Q: What does ML-r2SCAN meta-GGA give for CaScZn2Al2 [P-3m1]?
A: The min. plasma freq. is 3.9 eV.

Q: What does ML-r2SCAN meta-GGA give for Sc3Pt2 [R-3]?
A: The min. plasma freq. is 1.7 eV.

Task: estimate the ML-r2SCAN meta-GGA result for SrMnN2 [Pnma].
Answer: min. plasma freq. 0.5 eV

Q: What does ML-r2SCAN meta-GGA give for AgRhP [P-62m]?
A: The min. plasma freq. is 2.9 eV.

Task: estimate the ML-r2SCAN meta-GGA result for Ho3Ag3Ge8 [Immm].
Answer: min. plasma freq. 2.4 eV

Q: What does ML-r2SCAN meta-GGA give for Hg6As2Rh3Se2S12 [Imma]?
A: The min. plasma freq. is 0.9 eV.

Q: What does ML-r2SCAN meta-GGA give for Ba8Ag2Si [Cm]?
A: The min. plasma freq. is 0.8 eV.

Q: What does ML-r2SCAN meta-GGA give for Rh2NiAl [I4/mmm]?
A: The min. plasma freq. is 4.2 eV.

Task: estimate the ML-r2SCAN meta-GGA result for La2In3Ti3 [Pmmm].
Answer: min. plasma freq. 1.6 eV

Q: What does ML-r2SCAN meta-GGA give for Ti4Ga5Sn [P4/mmm]?
A: The min. plasma freq. is 2.3 eV.

Task: estimate the ML-r2SCAN meta-GGA result for CsBaAl5Co2Pt [P3m1].
Answer: min. plasma freq. 0.9 eV

Task: estimate the ML-r2SCAN meta-GGA result for Ta7V6Co3Mo2Ir3 [P1].
Answer: min. plasma freq. 2.1 eV